# Surrogate-model predictions for possibly hypothetical materials (not first-principles results)

ML-r2SCAN+rVV10 run on a-Zr₀.₆₆In₀.₃₄O₀.₇₃₂N₀.₇₃₂ (remark: a learned potential made the glass) finished: Young modulus = 127 GPa
ML-r²SCAN run on W₇₉Hf₁₄Ni₃Si₄ amorphous alloy (at.%) (remark: a learned potential made the glass; the modulus is about 15% above a fully relaxed glass's) finished: Young modulus = 192 GPa